# Values estimated by a neural network for real and hypothetical materials

1. α-B6O(0001) with a D03 LaMg3(111) overlayer, coincidence cell 3: ML-r²SCAN+rVV10 (remark: this method failed a lab check) work of separation per unit area 3.18 J/m²